Rough figures, taken from calculations and perturbed at random

[approximate HSE06] wurtzite AlN (space group P63mc), Hf on Al's site next to interstitial H: transition level above valence band (+2/0) = 2.24 eV